# Learned estimates of DFT results for known or invented materials (not first-principles results)

Sr2InSi in Amm2
functional: ML-r²SCAN
elastic stiffness C66: 35.0 GPa

Ru2PtGa4 in I4/mmm
functional: ML-r²SCAN
elastic stiffness C66: 98.2 GPa

Rb4FeV5O15Cl in P4
functional: ML-r²SCAN
elastic stiffness C66: 27.8 GPa

La2RhTe4Ge2 in I4/mmm
functional: ML-r²SCAN
elastic stiffness C66: 37.3 GPa

P4O9 in P21/m
functional: ML-r²SCAN
elastic stiffness C66: 19.9 GPa

PCl4F in I-4
functional: ML-r2SCAN+rVV10
elastic stiffness C66: 3.4 GPa

BaRh2Sb2 in I4/mmm
functional: ML-r²SCAN
elastic stiffness C66: 33.2 GPa

Cu5IrI4 in I4/m
functional: ML-r²SCAN
elastic stiffness C66: 14.2 GPa

Sc8GaBN10 in P-1
functional: ML-r²SCAN
elastic stiffness C66: 128.8 GPa

Sc2PdCu in P21/c
functional: ML-r²SCAN
elastic stiffness C66: 36.8 GPa

Hf(TeO)2(PO4)2 in P21/c
functional: ML-r2SCAN+U
elastic stiffness C66: 31.6 GPa

BaNi(SeO4)2 in C2/m
functional: ML-r2SCAN+U
elastic stiffness C66: 28.3 GPa

Fe3Ag3Pt20Au in Cc
functional: ML-r²SCAN
elastic stiffness C66: 90.1 GPa

Ti2RhNi in P4/mmm
functional: ML-r²SCAN
elastic stiffness C66: 51.4 GPa

Bi2PbS4 in I4/mmm
functional: ML-r²SCAN
elastic stiffness C66: 37.2 GPa

Bi4Mn4Br5 in C2/m
functional: ML-r2SCAN+rVV10
elastic stiffness C66: 10.1 GPa